Estimates for ideal, clean interfaces

| Crystal | Method | Remark | Result |
|---|---|---|---|
| orthorhombic ZnCl2 (010)/cubic Ca4Al6O13 (100) stack | estimated r2SCAN+rVV10 | - | separation work 0.99 J/m^2 |
| hexagonal TaSi2 (10-10)/cubic RbCl (110) stack | estimated r2SCAN+rVV10 | this method failed a lab check: work of separation | separation work 0.99 J/m^2 |
| cubic BaNbO3 (110)/monoclinic Nb2Se (100) stack | estimated r2SCAN+rVV10 | - | separation work 1.21 J/m^2 |
| tetragonal TeO2 (101)/cubic NaBr (100) stack | estimated r2SCAN+rVV10 | - | separation work 0.28 J/m^2 |
| Pa-3 PdSb2(110) on Pnma Rb2ZnCl4(010) | estimated r2SCAN+rVV10 | this method failed a lab check: work of separation | separation work 0.38 J/m^2 |
| tetragonal TeO2 (100)/monoclinic ZnWO4 (010) stack | estimated r2SCAN+rVV10 | - | separation work 0.41 J/m^2 |
| Im-3 CoSb3(110) on F-43m BP(110) | estimated r2SCAN+rVV10 | - | separation work 1.77 J/m^2 |
| Cu(001) on Re-ended ReB2(0001) (rhenium diboride structure) | estimated r2SCAN+rVV10 | this method has passed no lab check, and failed one on pairs that react | ideal work of separation (W_sep) 4.4 J/m^2 |
| Re(0001) on CaTiO3(001) (orthorhombic perovskite structure) | estimated r2SCAN+rVV10 | this method failed a lab check: a work of adhesion's change between two substrates | ideal work of separation (W_sep) 1.56 J/m^2 |
| rhombohedral NaInSe2 (11-20)/cubic Li2AgSb (110) stack | estimated r2SCAN+rVV10 | - | separation work 0.82 J/m^2 |
| cubic Na (110)/orthorhombic SrN6 (001) stack | estimated r2SCAN+rVV10 | this method failed a lab check: work of separation | separation work 0.44 J/m^2 |
| Fm-3m Ca(110) on P21/c NdS2(100) | estimated r2SCAN+rVV10 | this method failed a lab check: work of separation | separation work 1.38 J/m^2 |
| F-43m ZnSe(110) on P-3m1 Ba3MgNb2O9(11-20) | estimated r2SCAN+rVV10 | - | separation work 0.91 J/m^2 |
| P63/mmc PtSn(10-10) on P21/c Pd7Se2(001) | estimated r2SCAN+rVV10 | - | separation work 2.41 J/m^2 |
| trigonal SiTe2 (0001)/orthorhombic HfSi (001) stack | estimated r2SCAN+rVV10 | - | separation work 1.84 J/m^2 |
| hexagonal Tc (10-10)/hexagonal MoSe2 (0001) stack | estimated r2SCAN+rVV10 | this method failed a lab check: work of separation | separation work 1.42 J/m^2 |
| orthorhombic Cu3Sn (021)/trigonal ZrS2 (0001) stack | estimated r2SCAN+rVV10 | this method failed a lab check: work of separation | separation work 0.62 J/m^2 |
| Ce (111) coating on baddeleyite-structured ZrO2 (111) | estimated r2SCAN+rVV10 | this method failed a lab check: a work of adhesion's change between two substrates | ideal work of separation (W_sep) 1.78 J/m^2 |
| Cu (111) coating on C54-structured TiSi2 (001) | estimated r2SCAN+rVV10 | this method has passed no lab check, and failed one on pairs that react | ideal work of separation (W_sep) 3.1 J/m^2 |
| hexagonal LaGa2 (0001)/hexagonal Zr (10-11) stack | estimated r2SCAN+rVV10 | - | separation work 3.12 J/m^2 |
| cubic TiN (100)/cubic Pd (110) stack | estimated r2SCAN+rVV10 | - | separation work 2.61 J/m^2 |
| Pm-3m NiAl(110) on Fm-3m Yb(111) | estimated r2SCAN+rVV10 | - | separation work 2.42 J/m^2 |
| Fm-3m PbSe(111) on P63mc CdS(11-20) | estimated r2SCAN+rVV10 | - | separation work 0.42 J/m^2 |
| Fm-3m LaTe(100) on Fm-3m NaBr(100) | estimated r2SCAN+rVV10 | this method failed a lab check: work of separation | separation work 0.31 J/m^2 |